According to ML-r2SCAN meta-GGA, Ag2BaGeS4 in I-4 has a static relative permittivity of 11.7.

According to ML-r2SCAN meta-GGA, GaAl2Ta3Sr6O18 in C2/c, No. 15 (remark: without LO-TO splitting) has an ω_max(Γ) of 882 cm⁻¹.

At the ML model of the study of a defect (r2SCAN, against HSE06's band edges) level, a H interstitial in indium arsenide in F-43m, No. 216 (remark: further charges may be stable) shows an energy of formation of the defect with the Fermi energy at the gap centre, in the growth limit that favours it of 1.36 eV.

According to ML-r2SCAN meta-GGA, a film of AuZr on a-SiO2 (remark: a learned potential made the glass) has an unrelaxed W_sep of 1.39 J/m2.

According to ML-r2SCAN+rVV10, quasi-harmonic to first order, Ga3NaTe5 in R32, No. 155 has an α_V/3 at 300 K (r2SCAN) of 15.2 10⁻⁶/K.

At the ML-r2SCAN meta-GGA level, C and P on each other's sites in SiBCP in R3m (charge: 0) shows a ΔE for site exchange of a nearby atom pair of 1.85 eV.

At the ML-r2SCAN+rVV10 level, a (001) slab of neodymium aluminate in Pnma, No. 62 shows a surface energy per unit area of 1.99 J/m2.

At the ML-r2SCAN meta-GGA level, amorphous TiSiON (21.6 at.% Ti, 13.8 at.% Si, 51.6 at.% O and 12.9 at.% N) (remark: a learned potential made the glass) shows a formation energy per atom of -2.52 eV atom⁻¹.